Estimated by a model fitted to DFT

estimated r2SCAN+rVV10 run on CuAu₃ (100)/IrGe (001) interface finished: work of separation = 2.71 J/m²
estimated r2SCAN+rVV10 run on Ni₃S₂ (011̄2)/ScAlO₃ (100) interface (remark: this method failed a lab check: work of separation) finished: work of separation = 0.96 J/m²